# Learned estimates of DFT results for known or invented materials (not simulated directly)

| Formula | Theory | Remark | Young's modulus (Y) [GPa] |
|---|---|---|---|
| amorphous Sn0.73Sb0.27 | ML-r2SCAN+rVV10 | a learned potential made the glass | 42.3 |
| amorphous Hf0.86Sc0.1Y0.04O1.93 | ML-r2SCAN+rVV10 | a learned potential made the glass | 149 |